Surrogate-model predictions

1. wurtzite AlN, N-vacancy-assisted migration of N-site Te, -2 charge state: ML-estimated DFT-HSE06 migration barrier 5.11 eV
2. orthorhombic YF3, interstitial B (B_i) diffusion, +3 charge state: ML-estimated DFT-r2SCAN migration barrier 0.88 eV
3. bixbyite Sc2O3, interstitial Sn (Sn_i) diffusion, neutral: ML-predicted DFT-r2SCAN migration barrier 1.27 eV
4. monoclinic ZrO2, interstitial Fe (Fe_i) diffusion, +2 charge state: ML-estimated DFT-HSE06 migration barrier 3.23 eV
5. corundum Al2O3, interstitial Lu (Lu_i) diffusion, +3 charge state: surrogate DFT-HSE06 migration barrier 3.94 eV
6. bixbyite In2O3, interstitial Ge (Ge_i) diffusion, +4 charge state: ML-estimated DFT-r2SCAN migration barrier 1.48 eV
7. rock-salt MgO, Mg-vacancy-assisted migration of Mg-site Re, -1 charge state: ML-estimated DFT-r2SCAN migration barrier 2.98 eV
8. polar orthorhombic HfO2, interstitial Br (Br_i) diffusion, +3 charge state: ML-DFT-r2SCAN migration barrier 1.63 eV
9. zinc-blende BAs, B-vacancy-assisted migration of B-site K, -3 charge state: ML-estimated DFT-r2SCAN migration barrier 3.56 eV
10. tetragonal SnO, interstitial Co (Co_i) diffusion, +2 charge state: estimated DFT-HSE06 migration barrier 0.66 eV
11. Ti (P63/mmc), Se migration by the vacancy mechanism, hcp, on Ti's site, paired with a vacancy of Ti: estimated DFT-r2SCAN migration barrier 1.09 eV
12. 3C-SiC, C-vacancy-assisted migration of C-site Ru, -1 charge state: surrogate DFT-r2SCAN migration barrier 4.41 eV
13. wurtzite ZnO, interstitial Co (Co_i) diffusion, +3 charge state: ML-estimated DFT-r2SCAN migration barrier 1.06 eV
14. Y3Al5O12 (Ia-3d), Ni migration by the interstitial mechanism, garnet, charge +1: estimated DFT-r2SCAN migration barrier 0.61 eV
15. TaC (Fm-3m), Si migration by the vacancy mechanism, rock-salt, on C's site, paired with a vacancy of C: surrogate DFT-r2SCAN migration barrier 4.21 eV
16. ZrSiO4 (I41/amd), Ga migration by the interstitial mechanism, zircon-type, charge +1: estimated DFT-HSE06 migration barrier 0.51 eV
17. diamond-cubic Ge, interstitial Cr (Cr_i) diffusion, +2 charge state: surrogate DFT-HSE06 migration barrier 0.62 eV
18. zinc-blende InP, interstitial Au (Au_i) diffusion, -1 charge state: ML-predicted DFT-HSE06 migration barrier 0.79 eV
19. fluorite-type CaF2, interstitial vanadium diffusion, +1 charge state: estimated DFT-r2SCAN migration barrier 1.73 eV
20. TiO2 (I41/amd), Sc migration by the interstitial mechanism, anatase, charge +3: ML-estimated DFT-HSE06 migration barrier 1.2 eV
21. bulk 2H-WSe2, interstitial Br (Br_i) diffusion, -1 charge state: estimated DFT-r2SCAN migration barrier 1.26 eV
22. SiGe (F-43m), P migration by the interstitial mechanism, ordered zinc-blende, charge 0: ML-DFT-HSE06 migration barrier 1.02 eV
23. cuprite Cu2O, interstitial Zr (Zr_i) diffusion, +1 charge state: ML-predicted DFT-r2SCAN migration barrier 0.98 eV
24. Si3N4 (P63/m), Y migration by the interstitial mechanism, β-phase, charge +3: ML-predicted DFT-r2SCAN migration barrier 0.32 eV